Estimated by a model fitted to DFT

Calculations on monoclinic AlNbO4(20-1)/cubic Ar(100) with ML-predicted r2SCAN+rVV10 yield an ideal work of separation (W_sep) of 0.16 J/m2.
With ML-predicted r2SCAN+rVV10, we obtain for Fm-3m Co2MnSi(110) on P6422 TaSi2(10-10) an ideal work of separation (W_sep) of 3.5 J/m2.
With ML-predicted r2SCAN+rVV10, we obtain for cubic YB12(100)/rhombohedral La4Ti3O12(10-14) (remark: this method failed a lab check: work of separation) an ideal work of separation (W_sep) of 1.52 J/m2.
With ML-predicted r2SCAN+rVV10, we obtain for P4/mmm MnGa(001) on P4/mmm FePt(101) an ideal work of separation (W_sep) of 4.35 J/m2.
Calculations on Fm-3m Al(111) on Pbcn Mo2C(111) with ML-predicted r2SCAN+rVV10 yield an ideal work of separation (W_sep) of 3.85 J/m2.
Calculations on cubic LaSe(100)/cubic TiIr3(100) with ML-predicted r2SCAN+rVV10 yield an ideal work of separation (W_sep) of 2.76 J/m2.
With ML-predicted r2SCAN+rVV10, we obtain for tetragonal TaP(001)/cubic V3Sn(100) an ideal work of separation (W_sep) of 4.78 J/m2.
With ML-predicted r2SCAN+rVV10, we obtain for orthorhombic Ta3N5(001)/rhombohedral NaErS2(10-14) an ideal work of separation (W_sep) of 1.06 J/m2.
With ML-predicted r2SCAN+rVV10, we obtain for tetragonal V3B2(110)/tetragonal BaTiO3(100) (remark: this method failed a lab check: work of separation) an ideal work of separation (W_sep) of 3.27 J/m2.
Calculations on tetragonal In(101)/tetragonal Sn(110) with ML-predicted r2SCAN+rVV10 yield an ideal work of separation (W_sep) of 1.07 J/m2.
With ML-predicted r2SCAN+rVV10, we obtain for Pm-3m RuAl(100) on Pnma BaCu2S2(001) (remark: this method failed a lab check: work of separation) an ideal work of separation (W_sep) of 3.41 J/m2.
With ML-predicted r2SCAN+rVV10, we obtain for cubic VIr3(110)/cubic NbRh3(100) an ideal work of separation (W_sep) of 5.86 J/m2.
With ML-predicted r2SCAN+rVV10, we obtain for rhombohedral RbTmS2(0001)/rhombohedral NaLuS2(0001) an ideal work of separation (W_sep) of 1.33 J/m2.
With ML-predicted r2SCAN+rVV10, we obtain for tetragonal FePt(001)/monoclinic Nb2Se3(10-1) an ideal work of separation (W_sep) of 2.11 J/m2.
Calculations on cubic Ag(110)/trigonal AlAsO4(01-12) with ML-predicted r2SCAN+rVV10 (remark: this method failed a lab check: work of separation) yield an ideal work of separation (W_sep) of 1.25 J/m2.
Calculations on tetragonal CuGaS2(110)/cubic HfPdSn(110) with ML-predicted r2SCAN+rVV10 yield an ideal work of separation (W_sep) of 1.66 J/m2.
With ML-predicted r2SCAN+rVV10, we obtain for hexagonal NbSe2(0001)/cubic LaTe(100) an ideal work of separation (W_sep) of 1.56 J/m2.
With ML-predicted r2SCAN+rVV10, we obtain for cubic TiC(100)/rhombohedral BaSiF6(11-20) (remark: this method failed a lab check: work of separation) an ideal work of separation (W_sep) of 0.4 J/m2.
Calculations on trigonal Sc2C(0001)/orthorhombic Ge2ON2(110) with ML-predicted r2SCAN+rVV10 (remark: this method failed a lab check: work of separation) yield an ideal work of separation (W_sep) of 3.48 J/m2.
With ML-predicted r2SCAN+rVV10, we obtain for orthorhombic Ir3Si4(100)/orthorhombic PtGe2(110) an ideal work of separation (W_sep) of 2.1 J/m2.
With ML-predicted r2SCAN+rVV10, we obtain for cubic ZrW2(110)/cubic NbIr3(100) an ideal work of separation (W_sep) of 5.55 J/m2.
With ML-predicted r2SCAN+rVV10, we obtain for the Ca(111)/B-ended Ta2B(001) interface (remark: this method has passed no lab check, and failed one on pairs that react) a separation work of 2.46 J/m2.
With ML-predicted r2SCAN+rVV10, we obtain for cubic YP(100)/tetragonal Nb4O5(101) an ideal work of separation (W_sep) of 1.97 J/m2.
With ML-predicted r2SCAN+rVV10, we obtain for orthorhombic Ni3B(011)/cubic TlCl(100) (remark: this method failed a lab check: work of separation) an ideal work of separation (W_sep) of 1.03 J/m2.